Surrogate-model predictions

Rh(001)/Mo-terminated Mo<sub>3</sub>Si(110) (A15 structure) interface by ML-r2SCAN+rVV10 (remark: this method has passed no lab check, and failed one on pairs that react) -> interfacial work of separation 5.6 J/m2
orthorhombic Ta<sub>3</sub>S<sub>2</sub>(010) on top of hexagonal Ru(0001) by ML-r2SCAN+rVV10 -> interfacial work of separation 1.7 J/m2
C40 NbGe<sub>2</sub>(0001) on top of cubic CuI(111)A by ML-r2SCAN+rVV10 (remark: this method failed a lab check: work of separation) -> interfacial work of separation 1 J/m2
rhombohedral MnTiO<sub>3</sub>(01-12) on top of tetragonal WO<sub>3</sub>(001) by ML-r2SCAN+rVV10 -> interfacial work of separation 0.9 J/m2
P4/nmm ThOTe(001) on Pa-3 RuSe2(100) by ML-r2SCAN+rVV10 -> interfacial work of separation 1.1 J/m2
I41/amd MoB(001) on Pmmn CuTe(001) by ML-r2SCAN+rVV10 -> interfacial work of separation 1.1 J/m2
cubic V<sub>3</sub>Ge(110) on top of cubic PtSn<sub>2</sub>(110) by ML-r2SCAN+rVV10 -> interfacial work of separation 3.2 J/m2
hexagonal MnAs(10-10) on top of L12 VIr<sub>3</sub>(100) by ML-r2SCAN+rVV10 -> interfacial work of separation 3.5 J/m2
cubic Sc<sub>3</sub>InN(110) on top of tetragonal MgF<sub>2</sub>(100) by ML-r2SCAN+rVV10 (remark: this method failed a lab check: work of separation) -> interfacial work of separation 1.1 J/m2
orthorhombic Hf<sub>3</sub>AlN(010) on top of hexagonal ZrB<sub>2</sub>(10-11) by ML-r2SCAN+rVV10 -> interfacial work of separation 4.6 J/m2
tetragonal MoSi<sub>2</sub>(001) on top of rhombohedral Bi<sub>3</sub>Se<sub>4</sub>(0001) by ML-r2SCAN+rVV10 -> interfacial work of separation 1.5 J/m2
fcc Ni(100) on top of orthorhombic Cu<sub>3</sub>Sn(100) by ML-r2SCAN+rVV10 -> interfacial work of separation 3.7 J/m2
cubic ScPt<sub>3</sub>(100) on top of monoclinic As<sub>2</sub>Te<sub>3</sub>(100) by ML-r2SCAN+rVV10 (remark: this method failed a lab check: work of separation) -> interfacial work of separation 1.8 J/m2
Pm-3m TmAu(111) on P63/mmc V2AlC(0001) by ML-r2SCAN+rVV10 -> interfacial work of separation 3.2 J/m2
hexagonal PtSn(10-10) on top of cubic BaSnO<sub>3</sub>(100) by ML-r2SCAN+rVV10 (remark: this method failed a lab check: work of separation) -> interfacial work of separation 1.4 J/m2
P4/mbm V3B2(100) on Im-3m Nb(110) by ML-r2SCAN+rVV10 -> interfacial work of separation 5.3 J/m2